{"compound": "CuPtAl", "space_group": "C2/m", "method": "ML-r²SCAN", "Drude plasma energy ħΩ_p [eV]": 6.8}